Machine-learning estimates, not calculations

Cr at an interstitial site adjacent to Ta substituting for Hf in m-HfO2 was studied in surrogate HSE06, where its binding energy (positive if they attract) (Ta_Hf(0) + Cr_i(-1) → Ta_Hf–Cr_i(-1)) equals 0.61 eV.